Machine-learning estimates, not calculations

Compound	Space group	Case	Theory	Result
germanium	-	single Co atom replacing Ge next to the Mn interstitial	surrogate HSE06	binding energy of the +1 complex 1 eV
theta-Al2O3	-	In on Al's site next to Sc on Al's site	ML-HSE06	binding energy evaluated at the valence band's top 0.04 eV
diamond cubic Si	-	one Pd atom in place of a host Si atom as a nearest neighbour of one Ni atom in an interstitial position	ML-estimated HSE06	binding energy (positive if they attract) (between neutral defects) 0.5 eV
quartz (SiO2)	P3221	Hf at a site normally held by Si immediately neighbouring As substituting for O	ML-estimated HSE06	binding energy (positive if they attract) (between neutral defects) 0.4 eV